These calculated values have been blurred a little, so none is exact.

Next is a NbP(001) (I4_1md)/CoGe(110) (C2/m) stack, where approximate r2SCAN+rVV10 puts the work of separation at 4.07 J m-2.
[approximate r2SCAN] The E_seg (relative to bulk In0.5Al0.5As) for Ge_Al or Ge_In at the In0.5Al0.5As/InP(001) interface (1.43×10¹⁴/cm²) is about -0.01 eV.
For the unrelaxed W_sep for Ta3Os on top of Al2O3 (remark: a learned potential made the glass), the approximate r2SCAN value is 2.8 J m-2.
The approximate r2SCAN+rVV10 with HSE06 band edges prediction for the band offset VBM(BeS) − VBM(OsP2) of F-43m BeS(110) on Pnnm OsP2(010) is -1.6 eV.
If approximate HSE06 + spin-orbit coupling is used for AlSb/Al0.25Ga0.75As0.0625Sb0.9375 on GaSb(001), the resulting band offset VBM(AlSb) − VBM(Al0.25Ga0.75As0.0625Sb0.9375) is -0.3 eV.
The value we adopt for the approximate HSE06 binding energy of the complex for neutral pair from neutral constituents (energy cost of separating the pair) of C on O's site next to Cl on O's site in α-Al2O3 (R-3c) is about 5.0 eV.
For As for Si in plane 3 (site 4, with 4 Si as neighbours) at a contact of amorphous Ti0.50Si0.50 on Si, sample 14, the electron barrier height shift at the approximate HSE06 + spin-orbit coupling level of theory is about -0.09 eV.
Approximate r2SCAN puts the E(interstitial in Al0.25Ga0.75N bulk) − E(main interface site) for the Al0.25Ga0.75N/GaN(0001) heterojunction with an interfacial H interstitial (2.85×10¹⁴/cm²) at 0.01 eV.
Modelling GaAs0.1875P0.625Sb0.1875/GaP on GaP(001) with approximate HSE06 + spin-orbit coupling, one finds that the band offset VBM(GaAs0.1875P0.625Sb0.1875) − VBM(GaP) is about 0.75 eV.
The entry for the junction between β-(Al0.375Ga0.625)2O3 and β-(Al0.125Ga0.875)2O3, pseudomorphic on β-AlGaO3(010) (remark: this method failed a lab check: barrier for holes) records the approximate dielectric-dependent hybrid + spin-orbit coupling band offset VBM(β-Al0.75Ga1.25O3) − VBM(β-Al0.25Ga1.75O3) as about 0.0 eV.
The value we adopt for the approximate HSE06 + spin-orbit coupling electron barrier height shift of In-doped a-Hf0.50Si0.50/Si contact sample 4 (dopant on Si site 4, layer 2, coordination: 1 Hf + 4 Si) is 0.1 eV.
With the approximate HSE06 functional, the E_m along [1 0 1] for Ta interstitial migration in monoclinic ZrO2 (5+ charge state) (remark: The lowest form's or the saddle's largest moves, in the smaller cell and then in HSE06, add up to over 0.8 Å, so HSE06's value is less sure) works out to 1.8 eV.
The approximate HSE06 data give the E_seg (relative to bulk GaAs) for Mg_Al or Mg_Ga at the AlAs/GaAs(001) interface (1.56×10¹⁴/cm²) as 0.04 eV.
For a system consisting of amorphous Si0.6La0.4O1.8 on monolayer MoTe2 (remark: a learned potential made the glass; this method failed its lab check), the approximate r2SCAN with hybrid band edges valence-band offset ΔE_v (barrier for holes from MoTe2 into Si0.6La0.4O1.8) is 3.23 eV.
Going by approximate r2SCAN with HSE06 band edges, the φ_Bp for the interface between La2Sb and Cd2SeTe(110) (remark: this method failed its lab check) should be about 1.42 eV.
For diffusion of the N_{O}-Vac_{O} complex in ZnO (1+ charge state), the approximate r2SCAN highest solute-jump saddle-point energy E_sp is about 1.48 eV.
In approximate HSE06, the binding energy of the complex for neutral pair from neutral constituents (energy cost of separating the pair) associated with the P-Se pair (P_{S}–Se_{S}) in 2H-MoS2 (P6_3/mmc) (remark: P_S–Se_S(-1) has its parts in two layers) is about 0.0 eV.
If you need the ε(+1/0) − E_v for the As-Sb pair (As_{Si}–Sb_{Si}) in Si, approximate HSE06 gives 1.65 eV.
